Estimates from a network trained on simulations for known or invented materials

crystal, symmetry, method, bulk resistivity at room temperature [μΩ-cm]
orthorhombic B8 Ge5 Mn3 Si6, No. 44, ML-GGA-PBEsol, 41.4